# A fitted model's guesses for known or invented materials (not simulated directly)

According to ML-r2SCAN, a HfAg electrode on a-HfO2 (remark: a learned potential made the glass) has a work of separation with slabs frozen at the interface geometry of 2.34 J/m².
At the ML-r2SCAN+U and HSE06 level, Rb3ZnF7 [R3m] shows an electronic part of the relative permittivity (ε_el) of 2.46.